| formula | space group | theory | high-frequency dielectric constant ε_∞ |
|---|---|---|---|
| Mn5O14Si4 | P-1, triclinic | ML-HSE | 3.33 |
| ordered Cs0.5Li0.5Cl | Cmcm, orthorhombic | ML-r2SCAN and r2SCAN+rVV10 | 2.55 |